Estimates, from a fitted model

For each compound: ML-estimated melting point [kelvin]; ML-estimated shear modulus [GPa]; ML-estimated bulk modulus [gigapascals]; ML-estimated thermal conductivity [W/(m K)]; ML-estimated volume per atom [Å³]
Sr₃Al₄P₆ | 1790, 37.3, 63, 3.72, 23
Cs₂CrS₄ | 920, 6.6, 14.3, 0.91, 32
Sm₆Ta₂TeO₁₇ | 2256, 73, 152, 1.41, 13.3
Cs₈CeO₆ | 1003, 10.9, 28.0, 0.76, 28
Tm₂₆Mn₉Ru₈ | 1219, 33.4, 76, 1.39, 23
HfCu (No. 221) | 1419, 44.7, 121, 29.5, 16.9
Sr5Mg4 | 857, 10.5, 19.4, 26.0, 39
InCl₃ | 681, 7.8, 13.4, 1.69, 27